ML estimates for real and hypothetical materials.

crystal & space group & method & remark & highest-frequency Γ mode without LO–TO splitting [1/cm] \\
\hline
monoclinic Sn2H8Co2O8V2 & P21/c & ML-r2SCAN+rVV10 & without LO-TO splitting & 3527 \\
monoclinic Ag3LiBe2F8 & P21/c & ML-DFT (r2SCAN) & without LO-TO splitting & 862 \\
tetragonal Cd2TeSe & P-4m2 & ML-r2SCAN+rVV10 & without LO-TO splitting & 172 \\
tetragonal SrAtF & P4/nmm & ML-r2SCAN+rVV10 & without LO-TO splitting & 275 \\
triclinic Na6Sc8IrC3O11 & P-1 & ML-DFT-PBEsol & without LO-TO splitting & 862 \\
rhombohedral Y2ScInS6 & R3 & ML-DFT (r2SCAN) & without LO-TO splitting & 334 \\
trigonal Zn5Ta4O15 & P-3c1 & ML-r2SCANh & without LO-TO splitting & 883 \\
orthorhombic ScCoB & Pnma & ML-DFT (r2SCAN) & without LO-TO splitting & 569 \\
Ra3As2 & R3m & ML-r2SCAN+rVV10 & without LO-TO splitting & 126 \\
tetragonal CuNi2PdO4 & P42/mmc & ML-r2SCAN+U & without LO-TO splitting & 652 \\
orthorhombic Ca2NbVO8 & Cmmm & ML-r2SCAN+U & without LO-TO splitting & 939 \\
triclinic Zn(NbF6)2 & P-1 & ML-r2SCAN+rVV10 & without LO-TO splitting & 741 \\